# Estimates from a network trained on simulations for known or invented materials (not simulated directly)

Mg(0001) coating on Ca-terminated CaSnO3(010)
functional: ML-r²SCAN+rVV10 with HSE06 band edges
Schottky barrier Φn: 0.01 eV